# Machine-learning estimates for known or invented materials (not simulated directly)

| Formula | Method | Remark | Formation energy per atom [eV/atom] |
|---|---|---|---|
| non-crystalline Si₂₉La₁₄.₉O₇.₉N₄₈.₃ | ML-r2SCAN+rVV10 | a learned potential made the glass | -1.62 |
| amorphous Hf89Lu8Sr3 oxynitride with 50% N | ML-r2SCAN+rVV10 | a learned potential made the glass | -2.70 |
| non-crystalline Hf₁₅.₃Zr₁₀.₅Al₉.₁O₆₅.₂ | ML-r2SCAN+rVV10 | a learned potential made the glass | -3.59 |
| non-crystalline P₁₉.₅Mg₇W₃.₅Zn₁.₉O₆₈.₁ | ML-r2SCAN+rVV10 | a learned potential made the glass | -2.49 |
| non-crystalline Si₂₀.₄Na₁₀.₄B₉.₂O₅₉.₉ | ML-r2SCAN+rVV10 | a learned potential made the glass | -2.74 |
| amorphous Ta43Y22Ti20Sc15 oxide | ML-r2SCAN+rVV10 | a learned potential made the glass | -3.40 |
| non-crystalline Si₃₃.₅Sr₄.₆O₄₂.₇N₁₉.₂ | ML-r2SCAN+rVV10 | a learned potential made the glass | -2.36 |
| amorphous gallium-indium-germanium-arsenic (68 at.% Ga, 8 at.% In, 16 at.% Ge and 8 at.% As) | ML-r2SCAN+rVV10 | a learned potential made the glass | 0.10 |
| non-crystalline niobium-boron-nitrogen-hydrogen (24 at.% Nb, 29 at.% B, 13 at.% N and 34 at.% H, ρ = 2.162 g/cm³) | ML-r2SCAN+rVV10 | a learned potential made the glass | -0.35 |
| amorphous zirconium-lanthanum-boron (41 at.% Zr, 28 at.% La and 31 at.% B) | ML-r²SCAN | a learned potential made the glass | -0.13 |
| non-crystalline Al₂₂.₉Y₁₀.₁Hf₅.₈O₆₁.₂ | ML-r2SCAN+rVV10 | a learned potential made the glass | -3.49 |
| amorphous Ge12Se82S6 | ML-r2SCAN+rVV10 | a learned potential made the glass | -0.01 |
| non-crystalline Si₂₇.₃Te₆O₆₆.₇ | ML-r2SCAN+rVV10 | a learned potential made the glass | -2.63 |
| non-crystalline Ca₃₂.₁Zr₁₃.₈O₄₃.₃N₁₀.₈ | ML-r2SCAN+rVV10 | a learned potential made the glass | -2.88 |
| non-crystalline Hf₁₇.₃Si₉Ti₇O₆₆.₇ | ML-r2SCAN+rVV10 | a learned potential made the glass | -3.42 |
| non-crystalline Si₁₉Ti₉.₇Zr₄.₇O₆₆.₇ | ML-r2SCAN+rVV10 | a learned potential made the glass | -3.13 |
| non-crystalline Al₂₀.₃Hf₁₆.₂Y₈.₆O₁₃.₂N₄₁.₇ | ML-r2SCAN+rVV10 | a learned potential made the glass | -2.01 |
| amorphous Ge26Se23Te51 | ML-r2SCAN+rVV10 | a learned potential made the glass | -0.02 |
| non-crystalline calcium-titanium-nitrogen (40 at.% Ca, 23 at.% Ti and 37 at.% N) | ML-r²SCAN | a learned potential made the glass | -1.02 |
| amorphous iron-nickel-zirconium (47 at.% Fe, 41 at.% Ni and 12 at.% Zr) | ML-r²SCAN | a learned potential made the glass | -0.03 |
| amorphous Cu52Zr31C17 | ML-r²SCAN | a learned potential made the glass | -0.14 |
| non-crystalline Hf₂₅B₉.₁Al₃.₈O₄₇.₈N₁₄.₃ | ML-r2SCAN+rVV10 | a learned potential made the glass | -2.94 |
| amorphous W43Nb31Co16Zr10 oxide | ML-r2SCAN+rVV10 | a learned potential made the glass | -2.50 |
| non-crystalline germanium-arsenic-selenium (29 at.% Ge, 11 at.% As and 60 at.% Se) | ML-r2SCAN+rVV10 | a learned potential made the glass | -0.15 |